compound, symmetry, system, method, remark, result
Lu2O3-Bi2O3-CaO glass (molar ratio 44.8:27.6:27.6), -, -, ML-r2SCAN+rVV10, a learned potential made the glass, density 8.14 g/cm³
C12H8B2Br2O2, "P21/c, no. 14", -, ML-r2SCAN+rVV10, -, mean electron mass 4.1 m_e
Mn2AlSbWO8, Pnma, -, ML-r2SCAN+U and HSE06, -, static permittivity 22.1
InV6Sb8, R-3, "Sb and In on each other's sites, charge: 0", ML-r2SCAN+rVV10, -, energy to exchange two nearby atoms 0.73 eV
K2FeAuO2, Fmmm, (111) surface, ML-DFT-r2SCAN, -, surface energy 0.34 J/m2
Na2Ca3Cl8, "R-3m, no. 166", -, ML-r2SCAN+rVV10, -, estimated band gap 6.01 eV
C24H24BN, "I-42m, no. 121", "neutral nitrogen monovacancy, nitrogen-rich environment", ML-r2SCANh, -, defect formation energy 3.48 eV
P63/mmc V2AlC(0001) on F-43m ZnTe(110), -, -, ML-r2SCAN+rVV10 with HSE06 band edges, this method failed a lab check, electron barrier 0.58 eV
MgGeP2, I-42d, "Mg migration by the vacancy mechanism, charge: 2, path: the easiest", ML-r2SCAN on a learned potential's paths, -, migration barrier 0.64 eV
body-centered tetragonal In, -, single hafnium impurity atom, ML-DFT-r2SCAN, -, heat of solution from its element 0.12 eV
ZrTa11Ge24, C222, (130) surface, ML-DFT-r2SCAN, -, work function 4.34 eV
CoIrTe4 (101) surface, "P2/m, no. 10", -, ML-DFT-r2SCAN, -, surface energy 0.43 J/m2
Si0.61Al0.39O1.57N0.16 glass, -, -, ML-DFT-r2SCAN, a learned potential made the glass, formation energy -2.78 eV/atom
BaCaHgAs2, "R3m, no. 160", -, ML-r2SCAN+rVV10, without LO-TO splitting, top optical phonon 208 cm-1
Na3SrEu2SnAs2, "P21, no. 4", -, ML-DFT-HSE06, -, estimated band gap 0.77 eV
Ga4SnTe4, "I-4, no. 82", -, ML-HSEsol, -, estimated band gap 1.45 eV